Machine-learning estimates, not calculations

As on O's site next to Cl on O's site in ZrSiO4 in I41/amd was studied in ML-HSE, where its binding energy (energy cost of separating the pair) for (As_O–Cl_O)[2+] from As_O[+] + Cl_O[+] equals 0.37 eV.

Sn on Ge's site next to Sr on Ge's site in rutile GeO2 in P42/mnm was studied in ML-estimated HSE, where its binding energy (energy cost of separating the pair) for neutral pair from neutral constituents equals 0.12 eV.

Within ML-predicted HSE, the Ti_Al-Si_O complex in theta-alumina is found to have a binding energy (energy cost of separating the pair) for (Si_O–Ti_Al)[0] from Si_O[0] + Ti_Al[0] of 1.24 eV.

The F_i-S_O complex in α-quartz silica in No. 154 was studied in ML-HSE (remark: shallow levels aren't counted), where its ε(3+/2+) − Ev equals 0.12 eV.

Interstitial Na next to interstitial Ni in diamond cubic Si in Fd-3m was studied in estimated HSE, where its binding energy (energy cost of separating the pair) for (Na_i–Ni_i)[+] from Na_i[+] + Ni_i[0] equals 0.06 eV.

The S_O-Mg_In complex in bixbyite indium oxide in No. 206 was studied in surrogate HSE (remark: shallow levels aren't counted), where its ε(3+/+) − Ev equals 1.4 eV.

Within ML-predicted HSE, Si on Zn's site next to a vacancy of Se in zinc-blende ZnSe in F-43m (remark: shallow levels aren't counted) is found to have an Ec − ε(2+/0) of 0.96 eV.

Within ML-HSE, the Y_Ga-Cu_Ga complex in gallium arsenide (GaAs) (remark: shallow levels aren't counted) is found to have an ε(-/2-) − Ev of 0.51 eV.

The Mn_Ga-Li_Ga complex in monoclinic gallium oxide was studied in ML-estimated HSE (remark: shallow levels aren't counted), where its Ec − ε(-/2-) equals 1.53 eV.

Within ML-predicted r²SCAN, the As–vacancy pair moving on the O sublattice in zircon-type hafnium silicate (triply positive) is found to have a migration barrier of 2.77 eV.

S_i migration in tetragonal zirconia (doubly positive) was studied in surrogate r²SCAN, where its migration barrier equals 1.3 eV.

Within surrogate HSE, the Mg_Zn-Ga_O complex in monoclinic IGZO (InGaZnO4) in No. 10 (ordered mixed crystal) is found to have a binding energy (energy cost of separating the pair) for (Ga_O–Mg_Zn)[3+] from Ga_O[3+] + Mg_Zn[0] of -0.04 eV.

The Ti_Si-Ag_Si complex in 4H-silicon carbide was studied in surrogate HSE (remark: shallow levels aren't counted), where its ε(2-/3-) − Ev equals 2.37 eV.

Within estimated HSE, the Cr_i-Zn_Hf complex in monoclinic HZO (HfZrO4) in No. 7 (ordered mixed crystal) (remark: shallow levels aren't counted) is found to have an ε(0/-) − Ev of 3.44 eV.

Fe on Hf's site next to interstitial F in monoclinic HfO2 in P21/c was studied in surrogate HSE, where its binding energy (energy cost of separating the pair) for Fermi energy at the conduction band edge equals -0.16 eV.

Se_i migration in β-silicon nitride (doubly negative) was studied in ML-estimated r²SCAN, where its migration barrier equals 0.22 eV.